Machine-learning estimates, not calculations

Q: What does ML-r2SCAN+rVV10 give for Fd-3m LiGa(111) on I4/mmm Pa(110)?
A: The work of separation W_sep is 2.11 J/m2.

Task: estimate the ML-r2SCAN+rVV10 result for Pnma SrNbO3(010) on Pm-3m YPt3(110).
Answer: work of separation W_sep 3.29 J/m2

Task: estimate the ML-r2SCAN+rVV10 result for Cmcm VB(010) on a P4/nmm ZrSiSe(001) substrate.
Answer: work of separation W_sep 2.02 J/m2

Q: What does ML-r2SCAN+rVV10 give for C2/m CoGe(100) on a R-3m B6As(10-11) substrate (remark: this method failed a lab check: work of separation)?
A: The work of separation W_sep is 2.54 J/m2.